Machine-learning estimates, not calculations

When cubic LaS(100) covered by cubic V$_3$Si(100) is calculated with surrogate r²SCAN+rVV10, the work of separation is 1.9 J/m².
We ran surrogate r²SCAN+rVV10 on tetragonal Hf$_3$Te$_2$(001) covered by α-Al(110) and found that its work of separation is 0.44 J/m².
When I41/amd WB(001) on Fm-3m Li2Te(110) is calculated with surrogate r²SCAN+rVV10 (remark: this method failed a lab check: work of separation), the work of separation is 0.95 J/m².
We ran surrogate r²SCAN+rVV10 on Co(0001) on Zr-ended CaZrO3(010) (orthorhombic perovskite structure) (remark: this method failed a lab check: a work of adhesion's change between two substrates) and found that its work of separation is 1.5 J/m².
When tetragonal Sn(100) covered by β-Mn-type Mo$_3$Al$_2$C(100) is calculated with surrogate r²SCAN+rVV10, the work of separation is 2.35 J/m².
We ran surrogate r²SCAN+rVV10 on hexagonal MnAs(10$\bar{1}$0) covered by hexagonal Re(0001) and found that its work of separation is 2.71 J/m².
We ran surrogate r²SCAN+rVV10 on hexagonal TaSi$_2$(10$\bar{1}$1) covered by rutile-type IrO$_2$(100) and found that its work of separation is 4.85 J/m².
We ran surrogate r²SCAN+rVV10 on hexagonal Ti$_2$AlC(0001) covered by trigonal IrGe$_4$(0001) and found that its work of separation is 4.28 J/m².
We ran surrogate r²SCAN+rVV10 on cubic Rb$_2$O(110) covered by cubic MgAl$_2$O$_4$(110) and found that its work of separation is 1.15 J/m².
We ran surrogate r²SCAN+rVV10 on Au(001) on Al2O3(0001) (corundum structure) (remark: this method failed a lab check: a work of adhesion's change between two substrates) and found that its work of separation is 0.98 J/m².
We ran surrogate r²SCAN+rVV10 on foordite SnNb$_2$O$_6$(100) covered by hexagonal BeO(11$\bar{2}$0) and found that its work of separation is 0.21 J/m².
When cubic Mg$_2$Ge(110) covered by bct In(101) is calculated with surrogate r²SCAN+rVV10 (remark: this method failed a lab check: work of separation), the work of separation is 1.04 J/m².
When hexagonal MoP(0001) covered by monoclinic CoGe(100) is calculated with surrogate r²SCAN+rVV10, the work of separation is 4.05 J/m².
We ran surrogate r²SCAN+rVV10 on cubic LiCl(100) covered by tetragonal ZrAl$_3$(001) (remark: this method failed a lab check: work of separation) and found that its work of separation is 0.31 J/m².
We ran surrogate r²SCAN+rVV10 on fergusonite GdNbO4 (010) on an orthorhombic Ag2BaSnSe4 (001) substrate and found that its work of separation is 0.55 J/m².
We ran surrogate r²SCAN+rVV10 on monoclinic HfSe$_3$(001) covered by B1 LiF(100) and found that its work of separation is 0.27 J/m².